Estimates, from a fitted model

# ML-estimated in-plane lattice constant [nm]; ML-estimated characteristic Debye temperature [kelvin]
LaNbGe3 (P63/mmc) = 0.690 318
SiMoO4 (Fm-3m, #225) = 0.648 690
TbIn2BrO4 (P4/mmm, #123) = 0.4603 317
Sr0.76Ca0.24FeO2 (P4/mmm, #123) = 0.3959 406
Ge3MnNd (P63/mmc, #194) = 0.5512 280
CuH4N2 (I41/acd, #142) = 0.980 345
LiCu2Pb (Fm-3m, #225) = 0.657 217
Ba6Ca6Tl5Ni9O29 (P4/mmm, #123) = 0.3839 341
Sb4Se4Ge (P-3m1, #164) = 0.4157 199
SmSbPd (P6/mmm, #191) = 0.5384 245
Y2MgO4 (Fd-3m, #227) = 0.910 530
B2GeMn5Ti2 (P4/mbm, #127) = 0.782 565
Sr5Mo3O16 (P63cm, #185) = 0.760 349
Ce3MnFeS7 (P63) = 1.025 274
La0.14Co4Sb11.58Mg0.1 (Im-3, #204) = 0.961 307
Y1.2Sr2.025Ca0.675RuO7.31 (R-3m, #166) = 0.699 467
LaAg4B6 (I-42m, #121) = 0.724 422
CeSiPt2 (P6222, #180) = 0.5057 211
Sr2VH4F13 (P4122, #91) = 0.717 300
Mn0.53Co1.47Si2Pd (I4/mmm, #139) = 0.5041 410
Ca0.8Ho0.2B6 (Pm-3m, #221) = 0.5461 804
Tm0.8Er0.2SnCu2 (Fm-3m) = 0.716 283
dimanganese nitride (Mn2N) (P-31m, #162) = 0.4398 497
Ba2NaReS6 (Fm-3m, #225) = 1.002 207
SrAlO3 (P63/mmc, #194) = 0.4622 542
Ce0.7Pr0.3Ir0.913Sb2 (P4/nmm, #129) = 0.6038 231
MnRuF6 (P-4c2, #116) = 0.5225 270
NaNdO2 (R-3m, #166) = 0.3745 400
TiAlFeRh (F-43m, #216) = 0.6009 548
Mn0.93Eu0.07Ge3Pt (I4mm, #107) = 0.5973 276
SmSnTi (I4/mmm, #139) = 0.4318 261
ClK3O (Pm-3m) = 0.5024 273